Estimated by a model fitted to DFT

compound, functional, remark, work of separation [J/m²]
film of Ti(101̄1) on NdB₆(111), ML-predicted r2SCAN+rVV10, -, 3.7
film of TiAl₃(001) on NbC(100), ML-predicted r2SCAN+rVV10, -, 2.7
film of NdPt₂(110) on Mo₂N(100), ML-predicted r2SCAN+rVV10, -, 3.1
film of cubic NbN(100) on ZnAl₂Se₄(100), ML-predicted r2SCAN+rVV10, this method failed a lab check: work of separation, 0.6